Surrogate-model predictions

According to ML-predicted HSE06, substitutional Mo on the Ga site adjacent to substitutional Mg on the Ga site (MoGa–MgGa) in cubic GaAs (remark: shallow levels aren't counted) has a trap level E<sub>t</sub> − E<sub>v</sub> (0/−1) of 1.01 eV. According to ML-HSE06, Sc on Si's site next to interstitial N in diamond cubic Si (space group Fd-3m) has a binding energy E<sub>b</sub> for Sc<sub>Si</sub><sup>-1</sup> + N<sub>i</sub><sup>0</sup> → (Sc<sub>Si</sub>-N<sub>i</sub>)<sup>-1</sup> (energy released on pairing) of 0.84 eV. At the estimated HSE06 level, Co at an interstitial site adjacent to substitutional As on the Ge site (Co<sub>i</sub>–As<sub>Ge</sub>) in tetragonal GeO<sub>2</sub> shows a binding energy E<sub>b</sub> for Fermi energy at mid-gap (energy released on pairing) of -0.76 eV. At the ML-predicted HSE06 level, substitutional Ta on the Zr site adjacent to substitutional Ta on the Zr site (TaZr–TaZr) in m-ZrO<sub>2</sub> shows a binding energy E<sub>b</sub> for Ta<sub>Zr</sub><sup>+1</sup> + Ta<sub>Zr</sub><sup>+1</sup> → (Ta<sub>Zr</sub>-Ta<sub>Zr</sub>)<sup>+2</sup> (energy released on pairing) of -0.11 eV. At the ML-predicted HSE06 level, substitutional Se on the O site adjacent to substitutional Mg on the Al site (SeO–MgAl) in sapphire (Al<sub>2</sub>O<sub>3</sub>) (remark: shallow levels aren't counted) shows a trap level E<sub>t</sub> − E<sub>v</sub> (+4/+2) of 0.51 eV. According to ML-predicted HSE06, Cr at an interstitial site adjacent to substitutional Ga on the Al site (Cr<sub>i</sub>–Ga<sub>Al</sub>) in 2H-AlN has a binding energy E<sub>b</sub> for Ga<sub>Al</sub><sup>0</sup> + Cr<sub>i</sub><sup>0</sup> → (Ga<sub>Al</sub>-Cr<sub>i</sub>)<sup>0</sup> (energy released on pairing) of 0.19 eV. According to surrogate HSE06, Ca on In's site next to a vacancy of O in bixbyite In2O3 (space group Ia-3) has a binding energy E<sub>b</sub> for Fermi energy at mid-gap (energy released on pairing) of 1.02 eV. At the surrogate HSE06 level, Li at an interstitial site adjacent to substitutional Cl on the N site (Li<sub>i</sub>–Cl<sub>N</sub>) in hexagonal BN (remark: shallow levels aren't counted) shows a trap level E<sub>t</sub> − E<sub>v</sub> (+1/−1) of 4.53 eV. According to ML-HSE06, Br on O's site next to Y on Sn's site in rutile SnO2 (space group P42/mnm) has a binding energy E<sub>b</sub> for Br<sub>O</sub><sup>+3</sup> + Y<sub>Sn</sub><sup>+1</sup> → (Br<sub>O</sub>-Y<sub>Sn</sub>)<sup>+4</sup> (energy released on pairing) of 1.58 eV. At the ML-estimated r²SCAN level, interstitial As diffusion in bulk 2H-WSe<sub>2</sub> (space group P6<sub>3</sub>/mmc, no. 194) (+1 charge state) shows a migration barrier of 1.02 eV. According to ML-HSE06, Li at an interstitial site adjacent to Be at an interstitial site (Li<sub>i</sub>–Be<sub>i</sub>) in β-Si<sub>3</sub>N<sub>4</sub> (space group P6<sub>3</sub>/m, no. 176) (remark: shallow levels aren't counted) has a trap level E<sub>t</sub> − E<sub>v</sub> (+3/+1) of 2.44 eV. At the ML-HSE06 level, H on C's site next to interstitial Cl in C (space group Fd-3m) (remark: shallow levels aren't counted) shows a trap level E<sub>t</sub> − E<sub>v</sub> (0/−2) of 3.42 eV. At the surrogate HSE06 level, Na at an interstitial site adjacent to a vacancy on the As sublattice (Na<sub>i</sub>–V<sub>As</sub>) in cubic BAs (space group F-43m, no. 216) (remark: shallow levels aren't counted) shows a trap level E<sub>t</sub> − E<sub>v</sub> (+2/+1) of 0.19 eV. At the ML-predicted HSE06 level, Ni at an interstitial site adjacent to a vacancy on the O sublattice (Ni<sub>i</sub>–V<sub>O</sub>) in bixbyite Y<sub>2</sub>O<sub>3</sub> shows a binding energy E<sub>b</sub> for V<sub>O</sub><sup>+1</sup> + Ni<sub>i</sub><sup>0</sup> → (V<sub>O</sub>-Ni<sub>i</sub>)<sup>+1</sup> (energy released on pairing) of 0.6 eV. According to ML-HSE06, Ni at an interstitial site adjacent to a vacancy on the Te sublattice (Ni<sub>i</sub>–V<sub>Te</sub>) in sphalerite-type CdTe has a binding energy E<sub>b</sub> for Fermi energy at the conduction band edge (energy released on pairing) of 0.58 eV. According to ML-estimated HSE06, antisite Zr on the O sublattice adjacent to substitutional Ag on the Si site (ZrO–AgSi) in zircon-type ZrSiO<sub>4</sub> has a binding energy E<sub>b</sub> for Ag<sub>Si</sub><sup>-3</sup> + Zr<sub>O</sub><sup>0</sup> → (Ag<sub>Si</sub>-Zr<sub>O</sub>)<sup>-3</sup> (energy released on pairing) of 1.52 eV.